1. AcOI (#129): ML-r²SCAN mean electron effective mass 0.6 m_e